Estimates for ideal, clean interfaces

* CrB-type NiB(111) covered by hexagonal NbSi2(10-10): ML-predicted r2SCAN+rVV10 ideal work of separation 3.33 J/m2
* Cmcm Hf3AlN(001) on R-3m Bi2Se3(0001): ML-predicted r2SCAN+rVV10 (remark: this method failed a lab check: work of separation) ideal work of separation 2.07 J/m2
* I4/mmm SnF4(001) on R-3m RbLuS2(0001): ML-predicted r2SCAN+rVV10 ideal work of separation 0.41 J/m2
* hexagonal NbAu2(10-11) covered by rhombohedral NiS(02-21): ML-predicted r2SCAN+rVV10 ideal work of separation 2.3 J/m2